Surrogate-model predictions

formula & symmetry & system & theory & result \\
\hline
HfO2 & Pca2_1 & pair made of a vacancy on the hafnium sublattice and a lutetium-for-hafnium substitution & ML-predicted HSE06 & binding energy E_b (positive if bound) for (Lu_Hf-V_Hf)^5- from Lu_Hf^- + V_Hf^4- -0.48 eV \\
hexagonal GaN & - & pair made of an yttrium-for-gallium substitution and an oxygen-for-nitrogen substitution & estimated HSE06 & binding energy E_b (positive if bound) for (O_N-Y_Ga)^+ from O_N^+ + Y_Ga^0 0.45 eV \\
alpha-Al2O3 & - & pair made of a vacancy on the aluminum sublattice and a lithium-for-aluminum substitution & surrogate HSE06 & binding energy E_b (positive if bound) for neutral defects 1.45 eV \\
diamond cubic Si & - & pair made of nickel in an interstitial position and beryllium in an interstitial position & surrogate HSE06 & binding energy E_b (positive if bound) for E_F = E_v + E_g/2 0.41 eV \\
alpha-quartz SiO2 & P3221 & interstitial K next to interstitial O & ML-predicted HSE06 & binding energy E_b (positive if bound) for neutral defects 5.04 eV \\
4H-SiC & - & pair made of nickel in an interstitial position and fluorine in an interstitial position & ML-predicted HSE06 & binding energy E_b (positive if bound) for (F_i-Ni_i)^+ from F_i^+ + Ni_i^0 1.22 eV \\